Wherever a method is named below, the value is a machine-learned estimate of what it would give, not a calculation or measurement. Some random noise has been added.

For the film-substrate work of separation (including relaxation, with the impurity remaining on the surface where it is more stable) of the Ni(111)/Ti-ended 312 MAX-type Ti3AlC2(0001) stack with S at an areal density of 7.7 nm^-2 between the layers (remark: not checked against measurements), surrogate r2SCAN yields 2.29 J/m2.
The surrogate r2SCAN data give the separation energy per unit area (after relaxation, impurity kept on the side that minimizes the energy) for Cr(110) in contact with NaCl(001) (rock salt structure) across an interface containing F at 9.7 atoms per nm² (remark: not checked against measurements) as 0.42 J/m².
The surrogate r2SCAN+rVV10 functional places the work of separation (relaxed, with the impurity staying on whichever surface gives the lower energy) for Ru(0001) in contact with Nb2O5(111) (B-type pentoxide structure) across an interface containing O at a dose of 1.4e15 cm^-2 (remark: this method failed a lab check: a work of adhesion's change between two substrates) at 0.4 J/m².
Question: For Zn(0001) on orthorhombic perovskite-type LaScO3(100) with a sheet density of 7.3e14 B atoms per cm² trapped beneath the film (remark: this method failed a lab check: a work of adhesion's change between two substrates), what is the relaxed interfacial work of separation in surrogate r2SCAN+rVV10? Answer: 0.7 J/m².
In the case of the Cu3Au(111)/rutile-type IrO2(110) interface with Cl at 0.40 monolayer coverage (remark: this method has passed no lab check, and failed one on pairs that react), the relaxed work of separation (cost per unit area of detaching the film, with the impurity on the more favourable face) from surrogate r2SCAN+rVV10 is about 0.9 J/m².
